# ML estimates for real and hypothetical materials (not first-principles results)

formula & space group & system & theory & result \\
\hline
Cu1 In4 Pd3 & Im3̄m, cubic & - & ML-r2SCAN & plasma frequency 7.29 eV \\
Au2 Lu1 Sc1 Se4 & P2₁/c, monoclinic & neutral point defect V_Se, Se-rich & ML-r2SCAN+rVV10 & E_form 1.94 eV \\
RbTlNpBr6 & P-31c & - & ML-r2SCAN+rVV10 & predicted band gap 1.50 eV \\
Al3 Ir1 Pd2 & I4₁/amd, tetragonal & - & ML-r2SCAN & plasma frequency 5.74 eV \\